compound; method; remark; electron barrier from the first layer into the second [eV]
InₓAl₁₋ₓP (x = 0.625)–ZnTe heterointerface on a (001) Zn₀.₆₂₅Cd₀.₃₇₅Se substrate; ML-HSE06+SOC; this method failed a lab check; 0.56
In₀.₃₇₅Al₀.₆₂₅As₀.₈₇₅P₀.₁₂₅–GaAs₁₋ₓSbₓ (x = 0.6875) heterointerface on a (001) InAs substrate; ML-HSE06+SOC; this method failed a lab check; -0.22